Machine-learning estimates, not calculations

Within estimated r²SCAN+rVV10, Zr(0001) on Ti-ended Ti2AlN(0001) (211 MAX structure) (remark: this method has passed no lab check, and failed one on pairs that react) is found to have a work of separation of 4.1 J/m².
RuSb2 (101) [Pnnm] on a Sr4As2O (001) [I4/mmm] substrate was studied in estimated r²SCAN+rVV10, where its work of separation equals 1.32 J/m².
Within estimated r²SCAN+rVV10, P-6m2 MoP(10-11) on Fddd TiGe2(010) is found to have a work of separation of 2.98 J/m².
Within estimated r²SCAN+rVV10, R-3c Ti2O3(0001) on P63/mmc WB2(0001) is found to have a work of separation of 2.89 J/m².